Estimates, from a fitted model

ML-estimated bulk modulus K [gigapascals]
Fe(BrO3)3 = 33.0
Ag6Cr10O33 = 41.1
Cs2CrF5 = 23.3
Sr7Ni4Sn13 = 53
cadmium peroxide (CdO2) = 131
K3NaV4H2O13 = 30.9
Pr0.95Tm0.05Ni0.79Bi1.98 = 74
Mo3Pd = 261
Sc3Al2Sb6P = 69
Ca3B2Si3S12 = 51
Y2Sb = 68
Fe0.97Co0.03 = 160
KSb2O6 = 94
Al12Se = 73
Si2Ru = 199
Ag2Pt3 = 204
Nd2MgSi2 = 72
TaC0.9443N0.0497 = 348
VNiCo = 201
Mo3Sb1.79Te5.21 = 49.1
La2CdSi2 = 71
Zr(SO3)2 (P21/c) = 33.0
Na2ReO4 = 40.0
B2S9SiSrTl6 = 26.7
Dy2ZrS5 = 90
Zn3Mo3N = 206
Cd4Co2Sn3 = 83
nitrogen trichloride (NCl3) = 6.8
Cs4K14Al4Pb2O19 = 43.5
Sr2CaBa2(BiO4)2 = 67
Cu12Fe (I4/mmm) = 141
Cr0.29Mo0.71 = 233